ML-r2SCAN+U predicts that ZnNi9O10 [P-1] has an effective hole mass of 2.1 m0.
ML-r2SCAN+rVV10 predicts that Rb2Si6PtSe4S [C2/c] has an effective hole mass of 0.9 m0.
ML-r²SCAN gives Mn$_3$Tl$_4$Re$_6$Ag$_2$S$_{18}$ [C2/c] an effective hole mass of 2.9 m0.
ML-r²SCAN predicts that Ba$_3$CaPdO$_6$ [I2$_1$2$_1$2$_1$] has an effective hole mass of 3.1 m0.